These calculated values have been blurred a little, so none is exact.

For a system consisting of the B-for-Al or B-for-Ga substitution at the heterointerface of AlN on (0001)-oriented GaN (areal density 2.85 × 10¹⁴ cm⁻²), the approximate r²SCAN energy relative to the main interface site (Ga site, third atomic layer of GaN) is about 0.0 eV.
Within approximate HSE, the energy change on moving from the main interface site to an interstitial site in the bulk of silicon for the Cu interstitial at the interface between Ge and the Si(111) substrate (areal density 1.95 × 10¹⁴ cm⁻²) (remark: another sort of site lies lower) comes to 0.0 eV.
The table lists the approximate HSE energy of the substitutional solute deep inside the Si region, relative to the primary interface site for an interfacial S_Ge or S_Si defect in the Si0.5Ge0.5/Si(111) heterostructure (areal density 1.95 × 10¹⁴ cm⁻²) (remark: the alloy is an ordered stand-in) as about 0.09 eV.
With approximate r²SCAN, the ΔE (substituting for Si in bulk Si0.5Ge0.5, relative to the main interface site) for an interfacial Be_Ge or Be_Si defect in the Si0.5Ge0.5/Si(111) heterostructure (areal density 1.95 × 10¹⁴ cm⁻²) (remark: the alloy is an ordered stand-in) is about -0.08 eV.
Q: What is the approximate r²SCAN energy at the Ge site in the second atomic layer of Si0.5Ge0.5 relative to the main interface site for Si0.5Ge0.5 on Ge(001) with a substitutional Te impurity (Ge or Si site) at the interface (areal density 1.55 × 10¹⁴ cm⁻²) (remark: the alloy is an ordered stand-in)? A: 0.06 eV.
What does approximate r²SCAN give for the energy relative to the main interface site (As site, third atomic layer of GaAs) of the Bi-for-As or Bi-for-P substitution at the heterointerface of In0.5Ga0.5P on (001)-oriented GaAs (areal density 1.56 × 10¹⁴ cm⁻²)? 0.0 eV.
